Predictions of a model fitted to DFT for real and hypothetical materials:

When the Al0.6875Ga0.3125As0.6875P0.3125/In0.0625Al0.3125Ga0.625P heterojunction on a (001) In0.25Al0.75P substrate is calculated with ML-HSE06 + SOC (remark: this method failed a lab check), the valence band offset ΔEv (positive if lower in In0.0625Al0.3125Ga0.625P) is 0.09 eV. We ran ML-HSE06 + SOC on Al0.6875Ga0.3125Sb/In0.125Al0.75Ga0.125As0.625Sb0.375 on InP(001) (remark: this method failed a lab check) and found that its valence band offset ΔEv (positive if lower in In0.125Al0.75Ga0.125As0.625Sb0.375) is 0.59 eV. When InP/Al0.6875Ga0.3125Sb on InAs(110) is calculated with ML-HSE06 + SOC (remark: this method failed a lab check), the valence band offset ΔEv (positive if lower in Al0.6875Ga0.3125Sb) is -0.69 eV. When the Hg0.0625Zn0.9375Se0.1875Te0.8125/InGaAs (In fraction 0.375) heterojunction on a (001) InAs substrate is calculated with ML-HSE06 + SOC (remark: this method failed a lab check), the valence band offset ΔEv (positive if lower in In0.375Ga0.625As) is -0.30 eV. When the SiGe (Ge fraction 0.875)/Hg0.375Zn0.4375Cd0.1875S heterojunction on a (001) Si substrate is calculated with ML-HSE06 + SOC (remark: this method failed a lab check), the valence band offset ΔEv (positive if lower in Hg0.375Zn0.4375Cd0.1875S) is 1.51 eV. We ran ML-HSE06 + SOC on the InAlP (In fraction 0.625)/InAlAs (In fraction 0.9375) heterojunction on a (001) InP substrate (remark: this method failed a lab check) and found that its valence band offset ΔEv (positive if lower in In0.9375Al0.0625As) is -0.59 eV. When the InGaAs (In fraction 0.0625)/GaAs heterojunction on a (110) GaAs substrate is calculated with ML-HSE06 + SOC (remark: this method failed a lab check), the valence band offset ΔEv (positive if lower in GaAs) is 0.04 eV. We ran ML-HSE06 + SOC on the In0.4375Ga0.5625As0.4375Sb0.5625/Al0.5625Ga0.4375As0.125Sb0.875 heterojunction on a (001) InP substrate (remark: this method failed a lab check) and found that its valence band offset ΔEv (positive if lower in Al0.5625Ga0.4375As0.125Sb0.875) is 0.09 eV. We ran ML-HSE06 + SOC on the AlAsSb (Sb fraction 0.6875)/GaAsSb (Sb fraction 0.8125) heterojunction on a (001) In0.6875Ga0.3125As substrate (remark: this method failed a lab check) and found that its valence band offset ΔEv (positive if lower in GaAs0.1875Sb0.8125) is -0.54 eV. When the InAlN (In fraction 0.0625)/AlGaN (Al fraction 0.5625) heterojunction on a (0001) GaN substrate is calculated with ML-HSE06 + SOC (remark: this method failed a lab check), the valence band offset ΔEv (positive if lower in Al0.5625Ga0.4375N) is -0.19 eV. When the In0.3125Ga0.6875As0.8125Sb0.1875/InGaP (In fraction 0.75) heterojunction on a (110) InAs substrate is calculated with ML-HSE06 + SOC (remark: this method failed a lab check), the valence band offset ΔEv (positive if lower in In0.75Ga0.25P) is 0.48 eV. We ran ML-HSE06 + SOC on the Al0.3125Ga0.6875P0.8125Sb0.1875/InGaAs (In fraction 0.4375) heterojunction on a (001) GaAs substrate (remark: this method failed a lab check) and found that its valence band offset ΔEv (positive if lower in In0.4375Ga0.5625As) is -0.31 eV. When the Zn0.1875Cd0.0625Mg0.75Te/In0.3125Al0.0625Ga0.625As heterojunction on a (001) InP substrate is calculated with ML-HSE06 + SOC (remark: this method failed a lab check), the valence band offset ΔEv (positive if lower in In0.3125Al0.0625Ga0.625As) is -0.38 eV. We ran ML-HSE06 + SOC on the CdS/ZnSeTe (Te fraction 0.1875) heterojunction on a (110) InP substrate (remark: this method failed a lab check) and found that its valence band offset ΔEv (positive if lower in ZnSe0.8125Te0.1875) is -0.89 eV. We ran ML-HSE06 + SOC on the Al0.0625Ga0.9375As0.75P0.25/GaAs heterojunction on a (001) ZnSe substrate (remark: this method failed a lab check) and found that its valence band offset ΔEv (positive if lower in GaAs) is -0.12 eV. When the In0.75Al0.25P0.9375Sb0.0625/InP heterojunction on a (110) InP0.9375Sb0.0625 substrate is calculated with ML-HSE06 + SOC (remark: this method failed a lab check), the valence band offset ΔEv (positive if lower in InP) is 0.11 eV. We ran ML-HSE06 + SOC on the ZnCdSe (Zn fraction 0.4375)/Hg0.1875Cd0.6875Mg0.125S0.875Se0.125 heterojunction on a (001) ZnTe substrate (remark: this method failed a lab check) and found that its valence band offset ΔEv (positive if lower in Hg0.1875Cd0.6875Mg0.125S0.875Se0.125) is 0.34 eV. When the GaAsSb (Sb fraction 0.9375)/InGaAs (In fraction 0.75) heterojunction on a (110) InP substrate is calculated with ML-HSE06 + SOC (remark: this method failed a lab check), the valence band offset ΔEv (positive if lower in In0.75Ga0.25As) is 0.74 eV. When the Ge/InGaP (In fraction 0.3125) heterojunction on a (001) Ge substrate is calculated with ML-HSE06 + SOC (remark: this method failed a lab check), the valence band offset ΔEv (positive if lower in In0.3125Ga0.6875P) is 0.89 eV. When the InAlAs (In fraction 0.5)/In0.375Al0.4375Ga0.1875Sb heterojunction on a (001) GaAs0.1875Sb0.8125 substrate is calculated with ML-HSE06 + SOC (remark: this method failed a lab check), the valence band offset ΔEv (positive if lower in In0.375Al0.4375Ga0.1875Sb) is -0.84 eV. When In0.4375Ga0.5625As0.5625P0.4375/AlAs0.75P0.25 on Ge(110) is calculated with ML-HSE06 + SOC (remark: this method failed a lab check), the valence band offset ΔEv (positive if lower in AlAs0.75P0.25) is 0.59 eV. We ran ML-HSE06 + SOC on the Al0.625Ga0.375As0.125Sb0.875/AlAsSb (Sb fraction 0.875) heterojunction on a (110) InAs substrate (remark: this method failed a lab check) and found that its valence band offset ΔEv (positive if lower in AlAs0.125Sb0.875) is 0.18 eV. When the InGaAs (In fraction 0.25)/InP heterojunction on a (110) GaAs substrate is calculated with ML-HSE06 + SOC (remark: this method failed a lab check), the valence band offset ΔEv (positive if lower in InP) is 0.35 eV. When Hg0.625Cd0.375Te/Cd0.75Mg0.25Te on MgSe0.1875Te0.8125(110) is calculated with ML-HSE06 + SOC (remark: this method failed a lab check), the valence band offset ΔEv (positive if lower in Cd0.75Mg0.25Te) is 0.51 eV.